{"formula": "Pd(111)/MgWO₄(−111) (wolframite type) stack", "xc": "ML-r²SCAN+rVV10", "remark": "this method failed a lab check", "W_sep [J/m2]": 0.90}
{"formula": "Al(111)/WO₃(−101) (monoclinic tungsten trioxide type) stack", "xc": "ML-r²SCAN+rVV10", "remark": "this method failed a lab check", "W_sep [J/m2]": 1.14}
{"formula": "Au(001)/RuB₂(210) (ruthenium diboride type) stack", "xc": "ML-r²SCAN+rVV10", "remark": "this method failed a lab check", "W_sep [J/m2]": 2.70}
{"formula": "V(110) on W-ended W2B(001) (CuAl2 structure)", "xc": "ML-r²SCAN+rVV10", "remark": "this method failed a lab check", "W_sep [J/m2]": 5.84}
{"formula": "Au(001)/S-terminated Ti₂SC(0001) (211 MAX type) stack", "xc": "ML-r²SCAN+rVV10", "remark": "this method failed a lab check", "W_sep [J/m2]": 1.44}
{"formula": "Re(0001) on BeO(10−10) (wurtzite structure)", "xc": "ML-r²SCAN+rVV10", "remark": "this method failed a lab check", "W_sep [J/m2]": 0.88}
{"formula": "Ru(0001)/Ta₂O₅(111) (B-type pentoxide type) stack", "xc": "ML-r²SCAN+rVV10", "remark": "this method failed a lab check", "W_sep [J/m2]": 1.50}
{"formula": "CuZn(110) on BaO-ended BaTiO3(001) (cubic perovskite structure)", "xc": "ML-r²SCAN+rVV10", "remark": "this method failed a lab check", "W_sep [J/m2]": 0.65}
{"formula": "Zn(0001)/TaSi₂(10−11) (C40 type) stack", "xc": "ML-r²SCAN+rVV10", "remark": "this method failed a lab check", "W_sep [J/m2]": 2.00}
{"formula": "CuAu(101) on LaOBr(001) (matlockite structure)", "xc": "ML-r²SCAN+rVV10", "remark": "this method failed a lab check", "W_sep [J/m2]": 0.38}
{"formula": "Au(001) on TiSi(001) (FeB structure)", "xc": "ML-r²SCAN+rVV10", "remark": "this method failed a lab check", "W_sep [J/m2]": 2.81}
{"formula": "Cr(110)/PtSi(011) (MnP type) stack", "xc": "ML-r²SCAN+rVV10", "remark": "this method failed a lab check", "W_sep [J/m2]": 3.48}
{"formula": "Pt3Sn(111) on Ti-ended Ti2GaC(0001) (211 MAX structure)", "xc": "ML-r²SCAN+rVV10", "remark": "this method failed a lab check", "W_sep [J/m2]": 5.03}
{"formula": "K(110)/C(110) (diamond structure) stack", "xc": "ML-r²SCAN+rVV10", "remark": "this method failed a lab check", "W_sep [J/m2]": 1.47}
{"formula": "Rh(111)/TiAl-terminated Ti₃AlN(111) (antiperovskite type) stack", "xc": "ML-r²SCAN+rVV10", "remark": "this method failed a lab check", "W_sep [J/m2]": 6.08}
{"formula": "Pb(001)/NaF(001) (rock salt type) stack", "xc": "ML-r²SCAN+rVV10", "remark": "this method failed a lab check", "W_sep [J/m2]": 0.22}
{"formula": "Pb(111)/TaB(111) (CrB type) stack", "xc": "ML-r²SCAN+rVV10", "remark": "this method failed a lab check", "W_sep [J/m2]": 1.82}
{"formula": "Nb(110) on Mo2C(110) (ζ-Fe2N structure)", "xc": "ML-r²SCAN+rVV10", "remark": "this method failed a lab check", "W_sep [J/m2]": 4.62}
{"formula": "Nb(110)/TaN(11−20) (ε-TaN structure) stack", "xc": "ML-r²SCAN+rVV10", "remark": "this method failed a lab check", "W_sep [J/m2]": 3.74}
{"formula": "Rh(001)/RuSi(110) (caesium chloride type) stack", "xc": "ML-r²SCAN+rVV10", "remark": "this method failed a lab check", "W_sep [J/m2]": 4.90}
{"formula": "Cd(0001)/SiO₂(100) (rutile structure) stack", "xc": "ML-r²SCAN+rVV10", "remark": "this method failed a lab check", "W_sep [J/m2]": 0.30}
{"formula": "Ag(001)/Mo-terminated Mo₂B(001) (CuAl2 type) stack", "xc": "ML-r²SCAN+rVV10", "remark": "this method failed a lab check", "W_sep [J/m2]": 3.03}
{"formula": "Rh(111) on CeO2(110) (fluorite structure)", "xc": "ML-r²SCAN+rVV10", "remark": "this method failed a lab check", "W_sep [J/m2]": 1.69}
{"formula": "Ag(111)/TiSi-terminated Ti₅Si₃(0001) (Mn5Si3 type) stack", "xc": "ML-r²SCAN+rVV10", "remark": "this method failed a lab check", "W_sep [J/m2]": 2.22}